Estimated by a model fitted to DFT

Crystal  Case  Theory  Remark  Result
m-HfO2  complex of lutetium substituting for hafnium and a N_O substitution  ML-predicted HSE06  -  neutral binding energy 1.63 eV
4H-SiC  B substituting for Si next to Mg substituting for Si  ML-estimated HSE06  -  neutral complex dissociation energy 0.89 eV
α-Al2O3  C_O substitutional defect paired with the K_i defect at nearest-neighbour distance  ML-estimated HSE06  -  binding energy when E_F lies at the conduction band's bottom 0.99 eV
silicon  Pd on the Si sublattice in the first coordination shell of an extra O atom between lattice sites  ML-predicted HSE06  shallow levels aren't counted  transition level above valence band (0/-1) 0.94 eV